ML-r2SCAN+rVV10 predicts that Al0.8Hf0.2O0.817N0.522 glass (remark: a learned potential made the glass) has a Young's modulus (Y) of 180 GPa.
ML-r2SCAN predicts that the (101) facet of BaIn6Ni4 (I-42m) has a r²SCAN adsorption energy of F of -1.70 eV.
an ML model of the study of a defect (r2SCAN, against HSE06's band edges) gives Cl_i in Cu4HgRuS8Sn2 (C2) (remark: further charges may be stable) a ΔE_f of the defect at midgap under optimal growth conditions for its formation of 2.53 eV.
ML-r2SCAN predicts that the (111) facet of B2Fe6Ge (Immm) has an E_vac − E_F of 4.75 eV.